Properties predicted by machine learning for real and hypothetical materials (not calculations).

With ML-r2SCAN, we obtain for Y5Ga3Ni6Sb6 (No. 129) a phonon-limited resistivity at 300 K of 39 μΩ cm.